## AgNaZrOF5 in Pna2_1, #33, temperature: 300 K
ML-DFT (r2SCAN) results
κL at 100 nm grain size: 1.20 W/mK